These calculated values have been blurred a little, so none is exact.

This section concerns the calcium-fluorine pair (CaZr–FO) in monoclinic zirconium oxide (No. 14) (remark: the host may rearrange around Ca_Zr–F_O(+1); the host may rearrange around Ca_Zr(0)), whose binding energy (positive if they attract) (Ca_Zr(0) + F_O(+1) → Ca_Zr–F_O(+1)) in approximate HSE06 is about 0.20 eV.
Approximate r2SCAN puts the binding energy (positive if they attract) (Mg_Ga(0) + Zn_Ga(0) → Mg_Ga–Zn_Ga(0)) for the magnesium-zinc pair (MgGa–ZnGa) in β-gallia at 0.0 eV.
The entry for the silicon-hydrogen pair (Si(Al)–H(i)) in α-aluminium oxide (No. 167) records the approximate HSE06 binding energy (positive if they attract) (Si_Al(+1) + H_i(-1) → Si_Al–H_i(0)) as 0.12 eV.
For As on C's site next to P on C's site in C (Fd-3m) (remark: As_C–P_C(-1) has rearranged away from the named sites; the host may rearrange around As_C–P_C(-1)), we find the approximate HSE06 binding energy (positive if they attract) (As_C(0) + P_C(0) + e⁻ → As_C–P_C(-1)) to be about 3.0 eV.
Checked the approximate r2SCAN binding energy (positive if they attract) (C_O(+6) + Zr_Hf(0) → C_O–Zr_Hf(+6)) for the carbon-zirconium pair (CO–ZrHf) in ferroelectric orthorhombic hafnium dioxide (remark: C_O–Zr_Hf(+6) has rearranged away from the named sites; the host may rearrange around C_O–Zr_Hf(+6); C_O–Zr_Hf(+6) may not be converged; the host may rearrange around C_O(+6); C_O(+6) may not be converged) and got about 0.1 eV.
The short answer is that the approximate HSE06 binding energy (positive if they attract) (O_P(+1) + H_i(+1) → O_P–H_i(+2)) for the oxygen-hydrogen pair (O(P)–H(i)) in zinc-blende gallium(III) phosphide (No. 216) is 0.6 eV.
We report the approximate HSE06 binding energy (positive if they attract) (Fermi level at the conduction band's bottom) for the lanthanum-lithium pair (La(Hf)–Li(i)) in monoclinic hafnium dioxide (No. 14) (remark: some electrons of La_Hf–Li_i(-2) may be the host's own; some electrons of Li_i(-1) may be the host's own) as -0.1 eV.
Entry for the lanthanum-strontium pair (LaHf–SrHf) in ferroelectric orthorhombic hafnium dioxide (remark: the host may rearrange around La_Hf–Sr_Hf(0)): approximate HSE06 binding energy (positive if they attract) (La_Hf(0) + Sr_Hf(0) → La_Hf–Sr_Hf(0)) = 0.19 eV.
The approximate r2SCAN binding energy (positive if they attract) (Sc_Hf(0) + Sr_Hf(+1) → Sc_Hf–Sr_Hf(+1)) for the scandium-strontium pair (ScHf–SrHf) in ferroelectric orthorhombic hafnium dioxide (remark: the host may rearrange around Sc_Hf–Sr_Hf(+1); the host may rearrange around Sr_Hf(+1)) is 0.69 eV.
